Estimated by a model fitted to DFT

Task: estimate the ML-HSE06 result for the oxygen self-interstitial next to a beryllium-for-zirconium substitution in monoclinic ZrO₂.
Answer: pairing energy (Be(Zr)²⁻ + Oᵢ⁰ → (Be(Zr)–Oᵢ)²⁻, positive means attraction) 0.76 eV

Q: What does ML-predicted HSE06 give for a fluorine-for-oxygen substitution next to a cadmium-for-germanium substitution in alpha-quartz GeO₂ in P3₁21?
A: The pairing energy (Cd(Ge)²⁻ + F(O)⁺ → (Cd(Ge)–F(O))⁻, positive means attraction) is 2.82 eV.

Q: What does surrogate HSE06 give for vanadium at an interstitial site next to a phosphorus-for-silicon substitution in beta-Si₃N₄ in P6₃/m (remark: shallow levels aren't counted)?
A: The (+/2+) level relative to the valence band maximum is 2.19 eV.

Q: What does ML-HSE06 give for an aluminum-site vacancy next to an indium-for-aluminum substitution in Al1 N1 (remark: shallow levels aren't counted)?
A: The (3-/2-) level relative to the valence band maximum is 2.86 eV.

Task: estimate the ML-estimated HSE06 result for nickel at an interstitial site next to a silicon-for-arsenic substitution in As1 Ga1.
Answer: pairing energy (Si(As)⁻ + Niᵢ⁺ → (Si(As)–Niᵢ)⁰, positive means attraction) 0.54 eV

Q: What does ML-r2SCAN give for Sb migration by the interstitial mechanism in AlAs in F-43m (zinc-blende, charge -1)?
A: The migration barrier is 1.04 eV.

Task: estimate the surrogate HSE06 result for a titanium-for-zirconium substitution next to a boron-for-hafnium substitution in ordered Hf₀.₅Zr₀.₅O₂ in Pc (atomically ordered alloy).
Answer: pairing energy (B(Hf)⁻ + Ti(Zr)⁻ → (B(Hf)–Ti(Zr))²⁻, positive means attraction) 0.11 eV

Task: estimate the surrogate HSE06 result for a selenium-for-silicon substitution next to a sulfur-for-carbon substitution in 3C-SiC in F4̄3m (remark: shallow levels aren't counted).
Answer: (+/2+) level relative to the valence band maximum 1.59 eV

Task: estimate the ML-estimated HSE06 result for a molybdenum-for-hafnium substitution next to a magnesium-for-hafnium substitution in m-HfO₂.
Answer: pairing energy (Mg(Hf)²⁻ + Mo(Hf)⁰ → (Mg(Hf)–Mo(Hf))²⁻, positive means attraction) 0.12 eV

Q: What does estimated HSE06 give for fluorine at an interstitial site next to a phosphorus-for-tungsten substitution in tungstenite (WS₂) in P6₃/mmc (remark: shallow levels aren't counted)?
A: The (2-/-) level's depth below the conduction band minimum is 0.8 eV.

Task: estimate the surrogate HSE06 result for a potassium-for-aluminum substitution next to a boron-for-aluminum substitution in theta-Al₂O₃ in C2/m (remark: shallow levels aren't counted).
Answer: (+/2+) level's depth below the conduction band minimum 6.26 eV

Task: estimate the ML-predicted HSE06 result for Be on B's site next to Sr on B's site in h-BN in P63/mmc.
Answer: pairing energy (Be(B)⁰ + Sr(B)⁺ → (Be(B)–Sr(B))⁺, positive means attraction) 1.88 eV